Machine-learning estimates, not calculations

formula & functional & remark & result \\
\hline
P63mc ZnO(10-10) on R-3m RbSmSe2(10-11) & ML-estimated r2SCAN+rVV10 & - & work of interfacial separation 0.65 J/m2 \\
cubic Pt(110)/cubic InP(110) interface & ML-estimated r2SCAN+rVV10 & this method failed a lab check: work of separation & work of interfacial separation 3.25 J/m2 \\
hexagonal CoSn(10$\bar{1}$0)/monoclinic PaOBr$_3$(10$\bar{1}$) interface & ML-estimated r2SCAN+rVV10 & this method failed a lab check: work of separation & work of interfacial separation 0.66 J/m2 \\
hexagonal LaCu$_2$(10$\bar{1}$1)/rhombohedral CdCN$_2$(01$\bar{1}$2) interface & ML-estimated r2SCAN+rVV10 & this method failed a lab check: work of separation & work of interfacial separation 1.42 J/m2 \\
cubic HoMg(100)/tetragonal Mo$_2$N(001) interface & ML-estimated r2SCAN+rVV10 & - & work of interfacial separation 3.05 J/m2 \\
Fd-3m LuIr2(100) on Im-3m W(110) & ML-estimated r2SCAN+rVV10 & - & work of interfacial separation 4.91 J/m2 \\
monoclinic Cu$_6$Sn$_5$(100)/hexagonal YSi$_2$(11$\bar{2}$0) interface & ML-estimated r2SCAN+rVV10 & - & work of interfacial separation 1.39 J/m2 \\
hexagonal Zr(0001)/tetragonal Mo$_5$Si$_3$(110) interface & ML-estimated r2SCAN+rVV10 & - & work of interfacial separation 4.04 J/m2 \\
orthorhombic Ir$_2$Si(001)/orthorhombic ScSi(111) interface & ML-estimated r2SCAN+rVV10 & - & work of interfacial separation 4.01 J/m2 \\
rhombohedral NaErS$_2$(0001)/rhombohedral RbHoS$_2$(0001) interface & ML-estimated r2SCAN+rVV10 & - & work of interfacial separation 1.2 J/m2 \\
Sb(0001) on N-ended Ta2N(0001) (ε-Fe2N structure) & ML-estimated r2SCAN+rVV10 & this method has passed no lab check, and failed one on pairs that react & work of separation (WoS) 0.42 J/m2 \\
Fd-3m TiW(100) [bcc (100)] on I4/mcm Mo5Ge3(110) & ML-estimated r2SCAN+rVV10 & - & work of interfacial separation 4.21 J/m2 \\
cubic Co(100)/orthorhombic Sr$_2$SnS$_4$(010) interface & ML-estimated r2SCAN+rVV10 & this method failed a lab check: work of separation & work of interfacial separation 1.36 J/m2 \\
cubic V$_3$Sb(100)/tetragonal RbAlF$_4$(001) interface & ML-estimated r2SCAN+rVV10 & this method failed a lab check: work of separation & work of interfacial separation 0.27 J/m2 \\
hexagonal Hf(0001)/cubic CuAu$_3$(100) interface & ML-estimated r2SCAN+rVV10 & - & work of interfacial separation 4.36 J/m2 \\
tetragonal GeO$_2$(100)/tetragonal Sr$_2$TiO$_4$(001) interface & ML-estimated r2SCAN+rVV10 & - & work of interfacial separation 0.6 J/m2 \\
rhombohedral Ba$_3$As$_2$O$_8$(01$\bar{1}$2)/tetragonal AlGaAs$_2$(100) [zincblende (110)] interface & ML-estimated r2SCAN+rVV10 & - & work of interfacial separation 1.32 J/m2 \\
rhombohedral RbTmS$_2$(10$\bar{1}$4)/monoclinic SrBi$_2$O$_4$(100) interface & ML-estimated r2SCAN+rVV10 & - & work of interfacial separation 0.38 J/m2 \\
cubic HoS(100)/cubic RuAl(100) interface & ML-estimated r2SCAN+rVV10 & - & work of interfacial separation 3.09 J/m2 \\
Fd-3m ZrW2(100) on I41/a BaWO4(001) & ML-estimated r2SCAN+rVV10 & this method failed a lab check: work of separation & work of interfacial separation 1.82 J/m2 \\
Pt$_3$Sn(111) on a Ta-terminated Ta$_2$AlC(0001) substrate & ML-estimated r2SCAN+rVV10 & this method has passed no lab check, and failed one on pairs that react & work of separation (WoS) 4.75 J/m2 \\
P63mc Ru7B3(11-20) on Pm-3n V3Si(110) & ML-estimated r2SCAN+rVV10 & - & work of interfacial separation 6.33 J/m2 \\
hexagonal NbSi$_2$(10$\bar{1}$0)/orthorhombic DyCl$_3$(010) interface & ML-estimated r2SCAN+rVV10 & this method failed a lab check: work of separation & work of interfacial separation 0.8 J/m2 \\
Pt$_3$Sn(111) on a LaPO$_4$(001) substrate & ML-estimated r2SCAN+rVV10 & this method failed a lab check: a work of adhesion's change between two substrates & work of separation (WoS) 0.74 J/m2 \\